Machine-learning estimates for real and hypothetical materials

Calculations on YbAgCl₆ (P1̄, triclinic) with ML-r²SCAN+rVV10 yield an E_f of -1.40 eV/atom.